Every entry in this file is a machine-learned estimate of what the listed functional would return, not a calculated or measured result. Some random noise has been added.

What does ML-estimated r2SCAN+rVV10 give for the interfacial work of separation (both surfaces relaxed, impurity retained by the one that binds it more strongly) of the Nb(110)-on-HfO2(210) (polar orthorhombic hafnia structure) interface carrying 3.5e14 atoms/cm² of Cr (remark: this method failed a lab check: a work of adhesion's change between two substrates)? 2.1 J/m².
As for the Er3Si5 (AlB2 type with ordered vacancies)/Ge(110) interface with a single Mn interstitial (remark: an idealized interface), the best-site segregation energy with ML-estimated r2SCAN comes out at -3.0 eV.
Within ML-estimated HSE06, the complex binding energy (sum of the two neutral formation energies minus that of the neutral pair) for an adsorbed Pd atom with an extra Pd atom on the monolayer as its nearest neighbour in monolayer MoTe2 comes to 2.3 eV.
Using ML-estimated r2SCAN, we find that the interfacial work of separation (both surfaces relaxed, impurity retained by the one that binds it more strongly) for the Ir(111)/Ta2O5(111) (B-type pentoxide structure) boundary decorated with 2.0 atoms of Cl per square nanometre (remark: not checked against measurements) is about 0.0 J/m2.
Our ML-estimated r2SCAN estimate of the work of separation for the Mg(0001)/rock salt-type LiF(110) junction incorporating 7.7e14 atoms/cm² of B (remark: not checked against measurements) is 0.6 J/m².
For a pair of adjacent defects in rhombohedral LaAlO3 comprising the Sb-on-O substitution and one Ag atom in place of a host Al atom (remark: all defects neutral), we find the ML-estimated HSE06 defect-defect binding energy to be 2.7 eV.
Turning to one Nb atom in an interstitial position sitting between the VSi2 film and the SiGe(001) surface (remark: an idealized interface), the ML-estimated r2SCAN solute segregation energy (energy with the dopant at its preferred interface site less that with it in the semiconductor) amounts to about -2.9 eV.
In the case of the Nb(110)/rock salt-type LiF(110) interface after the addition of H at an areal density of 7.5 nm^-2 (remark: this method failed a lab check: a work of adhesion's change between two substrates), the work of separation from ML-estimated r2SCAN+rVV10 is 0.6 J/m².
The short answer is that the ML-estimated r2SCAN work of separation (relaxed separated slabs minus the joined interface, per unit area, with the impurity on its preferred side) for Cu(001) bonded to B-ended aluminium diboride-type TiB2(0001) with 0.17 ML of Ti in between (remark: not checked against measurements) is 3.0 J/m².
